compound  space group  system  theory  result
TlAgBeCdS4  P222_1, #17  neutral Tl vacancy (V_Tl), Tl-rich conditions  ML-DFT-r2SCAN  ΔEf 3.1 eV
Ti3W5Zr2  I4/m, #87  -  ML-DFT-r2SCAN  formation energy per atom 0.0 eV per atom